ML-HSE06 gives C8H6BrN3S [P21/c] an estimated E_g of 3.5 eV.
ML-r²SCAN predicts that the amorphous SiO2/HfO2 interface modified by an oxide layer of 75 at.% Nb and 25 at.% Sn on a cation basis (remark: a learned potential made the glass; this method failed a lab check; the HfO2 is largely crystalline) has a shift in threshold voltage of -0.22 V.
ML-r²SCAN+rVV10 gives the (311) surface of La7Sb8As [Fm-3m] a work function of 3.7 eV.
ML-HSE06 with spin–orbit coupling gives the GaSb/Zn0.375Cd0.25Mg0.375S0.125Se0.875 interface, coherently strained to (001)-oriented Zn0.125Cd0.875Se (remark: this method failed a lab check) a valence band step from Zn0.375Cd0.25Mg0.375S0.125Se0.875 to GaSb of 1.8 eV.
ML-r²SCAN+rVV10 predicts that Ga(010) on Zr-ended SrZrO3(010) (orthorhombic perovskite structure) (remark: this method failed a lab check) has a work of separation of 0.9 J m⁻².
ML-r²SCAN+rVV10 gives Rb2LiScCl6 [Fm-3m] a m_h* of 1.7 mₑ.
ML-r²SCAN+rVV10 gives InTaS2 [P63/mmc] a bulk modulus B_0 of 68 GPa.
ML-r²SCAN+rVV10 gives the (11-1) surface of BaIn2O4 [C2/m] (from the bulk band edges) an IP of 5.4 eV.
ML-r²SCAN gives the (100) surface of Y5GaTe4 [I4/m] a surface energy σ of 0.6 J m⁻².
ML-r²SCAN+U predicts that the (0001) surface of Ni37MnO38 [R-3] has an IP of 4.8 eV.
ML-r²SCAN gives Li2BeOsSe4 [Pc] a high-frequency dielectric constant of 8.
ML-r²SCAN with HSE06 band edges gives the P_S defect in zinc sulfide (ZnS) [R3m] (remark: further charges may be stable) a transition level ε(0/−) measured from the VBM of 1.0 eV.
ML-r²SCAN+rVV10 predicts that Cs2MgSnTe4 [C2/c] has a conduction-band effective mass of 0.6 mₑ.
ML-r²SCAN+rVV10 predicts that agmantinite (Ag2MnSnS4) has a bulk modulus B_0 of 59 GPa.
ML-r²SCAN+D3 predicts that non-crystalline Ga23S29Se3Si45 (remark: a learned potential made the glass) has a form. energy of -0.4 eV atom⁻¹.
ML-r²SCAN predicts that calcium metasilicate (CaSiO3) [P-1] (at 300 kelvin) has a lattice thermal conductivity without isotope scattering of 4 W/m-K.